Neural-network predictions for materials that may not exist (not calculations):

crystal & space group & theory & remark & highest zone-center phonon [cm-1] \\
\hline
Ba$_{10}$Sn$_{2}$Al$_{2}$OsAs$_{2}$W$_{3}$O$_{30}$ & Immm, #71 & ML-r²SCAN+U & without LO-TO splitting & 850 \\
Ba$_{2}$MgSe$_{2}$O$_{2}$ & P1, #1 & ML-DFT (r2SCAN) & without LO-TO splitting & 545 \\
Rb2Sc3TiS3F11 & P4/nmm & ML-DFT (r2SCAN) & without LO-TO splitting & 711 \\
Sr2Mg2ZnGeS2O10 & P-1 & ML-DFT (r2SCAN) & without LO-TO splitting & 984 \\
SrCaRuI$_{3}$Cl$_{3}$ & C2/m, #12 & ML-PBEsol+U & without LO-TO splitting & 265 \\
CsKCd$_{2}$Sb$_{2}$ & P-3m1, #164 & ML-r²SCAN+rVV10 & without LO-TO splitting & 167 \\
OsO(PO$_{4}$) & C2/c, #15 & ML-DFT (r2SCAN) & without LO-TO splitting & 1096 \\
Sr$_{5}$Sc$_{6}$O$_{14}$ & P2$_{1}$/c, #14 & ML-DFT (r2SCAN) & without LO-TO splitting & 741 \\
Rb$_{6}$ZnW$_{2}$O$_{10}$ & C2/c, #15 & ML-DFT (r2SCAN) & without LO-TO splitting & 906 \\
Mg2FeNbO6 & Immm & ML-r²SCAN+U & without LO-TO splitting & 789 \\
CaPd$_{2}$Si$_{2}$ & I4/mmm, #139 & ML-DFT (r2SCAN) & without LO-TO splitting & 373 \\
Ca$_{3}$ScAlSiS$_{8}$ & P2$_{1}$/m, #11 & ML-HSE06+D3 & without LO-TO splitting & 597 \\
Gd$_{3}$TcO$_{7}$ & Amm2, #38 & ML-DFT (r2SCAN) & without LO-TO splitting & 769 \\
ZrCoO$_{3}$ & P-1, #2 & ML-r²SCAN+U & without LO-TO splitting & 682 \\
ZrZnO$_{3}$ & Pbam, #55 & ML-hybrid DFT (HSE06) & without LO-TO splitting & 762 \\
K$_{2}$CaSn$_{2}$S$_{4}$ & C2/m, #12 & ML-r²SCAN+rVV10 & without LO-TO splitting & 318 \\